Estimates, from a fitted model

For each compound: ML-estimated highest phonon frequency [cm⁻¹]; ML-estimated coefficient of thermal conductivity [W/mK]
CdI: 141, 0.74
K2Mn(WO4)2: 949, 1.76
CoGa$_{8}$Zn$_{3}$O$_{16}$: 740, 6.2
Ca$_{7}$I$_{2}$F$_{12}$: 431, 2.86
Al$_{2}$ZrLi$_{2}$S$_{6}$: 498, 1.31
Pt$_{3}$PFeO$_{6}$F$_{2}$: 1055, 3.61
CoTiGd$_{2}$O$_{6}$: 703, 2.25
CrPSe$_{4}$: 486, 3.29
AgZn$_{7}$P$_{5}$: 359, 2.10
Re$_{2}$Fe$_{2}$O$_{7}$: 719, 6.0
CdH$_{3}$CN$_{3}$: 3886, 2.84
Ba3Ta0.15Nb1.85ZnO9: 798, 2.10
orthorhombic PbRb$_{4}$I$_{6}$ [Pbam, orthorhombic]: 110, 0.382
La$_{2}$Mn$_{0.99}$Ba$_{0.01}$NiO$_{6}$Pb$_{0.1}$: 661, 2.79
Dy$_{3}$As: 174, 1.38
Cu$_{2}$MgSeO$_{6}$: 982, 3.01